Machine-learning estimates, not calculations

Formula	Symmetry	System	Method	Remark	Result
alpha-quartz SiO2	P3221	Y-on-Si substitution and Zr on the Si sublattice on neighbouring sites	surrogate HSE06	shallow levels aren't counted	E(0/-1) − E_VBM 2.43 eV
baddeleyite-type HfO2	-	Sn_Hf substitutional defect and the Be interstitial side by side	ML-estimated HSE06	shallow levels aren't counted	transition level above valence band (+2/0) 3.81 eV
wurtzite AlN	-	complex of P replacing an Al atom and an extra, interstitial C atom	ML-predicted HSE06	shallow levels aren't counted	location of ε(+4/+3) above the valence band edge 0.62 eV
4H-SiC	-	Ag substituting for Si next to a F atom at an interstitial site	estimated HSE06	shallow levels aren't counted	position of the -1/-2 level above the VBM 1.58 eV